## monoclinic Sb2CNH3F14 in P21/m, no. 11, (10-2) face
ML-r2SCAN+rVV10 results
ionization energy: 10.16 eV

## SrCuBr3 in P21/c, (100) surface
ML-r2SCAN+rVV10 results
ionization energy: 5.39 eV

## rhombohedral ordered Mg0.5Zn0.5Se in R3m, no. 160, (11-20) face
ML-r2SCAN+rVV10 results
ionization energy: 6.19 eV

## monoclinic NaCdTiPaO6 in Pc, no. 7, (010) face
ML-r²SCAN results
ionization energy: 6.35 eV

## monoclinic AgMgGaS3 in Cm, no. 8, (40-1) face
ML-r2SCAN+rVV10 results
ionization energy: 6.04 eV

## cubic NaTl2MoF6 in Fm-3m, no. 225, (110) face
ML-r2SCAN+U results
ionization energy: 5.28 eV

## monoclinic Li5Mg4ScTi2O12 in C2, no. 5, (101) face
ML-r²SCAN results
ionization energy: 5.55 eV

## monoclinic Nd6TiCO13 in P21/m, no. 11, (101) face
ML-r2SCAN+rVV10 results
remark: 4f levels left out
ionization energy: 5.74 eV